Estimates, from a fitted model

For each compound: ML-estimated band-gap energy [eV]; ML-estimated formation enthalpy [eV/atom]; ML-estimated highest phonon frequency [cm^-1]; ML-estimated shear modulus μ [GPa]; ML-estimated incompressibility [GPa]
Fe0.17ZrS1.8Se0.2 = 0.62 -1.66 360 32.7 62
As4GeRb4S12 = 2.19 -0.67 450 8.7 15.5
La1.31Bi0.69Se3 = 0.65 -1.57 180 28.8 58
NaNb0.94Ta0.06O3 = 3.43 -2.71 850 54 117
CsGeTaS5 = 1.86 -1.00 480 16.2 25.6
BiCoS3 = 0.67 -0.40 370 25.2 44.2
NaCdSb = 0.50 -0.38 160 13.5 30.8
LiAl0.5Te1.5O6 (Fd-3m) = 3.63 -1.70 860 71 121
Sn1.01In0.01Ga0.01Se0.03Te0.97 = 0.26 -0.30 71 20.1 36.8
Os9WO25 (C2, #5) = 0.68 -1.17 850 87 187
Hf0.98Zr0.02TeO = 1.13 -2.35 560 31.4 49.4
V2Si0.1C2.9O8 = 2.18 -1.87 1700 37.3 76
SrGeSe3 = 2.04 -1.14 310 16.6 34.5
In2.85Al0.15GaAs4 = 0.68 -0.32 310 31.9 63
Lu0.75Fe0.25VO4 = 2.32 -2.84 910 47.1 132
ScAgSe2 = 1.35 -1.24 250 24.1 61
Eu2BaO4 = 3.62 -3.32 520 51 110
GdCd3P3 = 0.95 -0.61 290 34.1 64
Gd4Zr(SO)4 = 2.28 -3.11 540 54 108
Cd0.85Mg0.15Se = 2.06 -0.82 280 15.1 52
Si0.35TePb0.65 = 0.61 -0.28 290 14.7 29.8
WIrSe4 = 0.85 -0.44 290 29.2 53
Cd0.01In0.98Te0.02As0.99 = 0.51 -0.28 220 27.5 58
BaCu2Ge0.6Sn0.4Se4 (P31) = 1.73 -0.84 280 21.8 46.8